{"formula": "LaIr2Si2Se", "sg": "I4/mmm", "xc": "ML-r²SCAN", "ν": 0.262}
{"formula": "Ca2CuIn3", "sg": "Pmm2", "xc": "ML-r²SCAN", "ν": 0.235}